Provenance: each value below was estimated by a machine-learned model emulating the named method, and none was calculated or measured. Some random noise has been added.

For Sb at a site normally held by O and an interstitial Pt atom side by side in ZrO2 (P21/c), we find the ML-predicted HSE06 pair binding energy (neutral charge states, negative if unbound) to be 3.4 eV.
Next is the P_O substitutional defect immediately neighbouring Si on the O sublattice in ZrO2, where ML-predicted HSE06 puts the neutral-pair binding energy (positive when the pair is more stable than its separate neutral parts) at about 0.7 eV.
Method: ML-predicted HSE06; property: pair binding energy; structure: a defect pair in zinc-blende GaP with a single Sc interstitial next to Sb at a site normally held by Ga (remark: all defects neutral); value: 0.63 eV.
When the first-neighbour pair formed by the Cd-on-Sn substitution and one As atom in place of a host O atom in rutile SnO2 is treated with ML-predicted HSE06, the pair binding energy (neutral charge states, negative if unbound) is about 3.5 eV.
ML-predicted HSE06 neutral complex binding energy for substitutional P on the Se site as a nearest neighbour of Sr on the Mo sublattice in monolayer MoSe2: about 0.65 eV.
Note on one Zr atom adsorbed on the sheet paired with substitutional Sc on the Te site at nearest-neighbour distance in monolayer MoTe2: defect-pair binding energy (all species neutral, positive for attraction) with ML-predicted HSE06 is -0.1 eV.
For reference, the ML-predicted HSE06 binding energy (energy released when two neutral defects form a neutral pair) for one Pt atom adsorbed on the sheet as a nearest neighbour of a single As atom replacing Se in monolayer MoSe2 is 1.97 eV.
[ML-predicted HSE06] The neutral binding energy (referenced to the two isolated neutral defects, positive if pairing is favoured) for a complex of one Cr atom in an interstitial position and the Zr-on-In substitution at nearest-neighbour separation in InGaAs2 (P-4m2) is 0.82 eV.
The ML-predicted HSE06 prediction for the defect-pair binding energy of a vacancy on the La sublattice paired with one Sn atom in place of a host La atom at nearest-neighbour distance in La2O3 (remark: all defects neutral) is about 4.1 eV.
System: the Ni_i defect and one La atom in place of a host Sn atom on neighbouring sites in rutile SnO2; functional: ML-predicted HSE06; binding energy (neutral pair relative to its separate neutral parts, positive if bound): 3.4 eV.
